{"formula": "KB12N12(N3)", "sg": "P1", "xc": "ML-r²SCAN", "hole polaron mass [m_e]": 5}